As for CoFeLu<sub>2</sub>O<sub>6</sub>, its ML-estimated high-frequency relative permittivity is 5.3.

Meanwhile, the ML-estimated high-frequency relative permittivity of TlCr<sub>0.05</sub>Ga<sub>0.95</sub>S<sub>2</sub> is 6.7.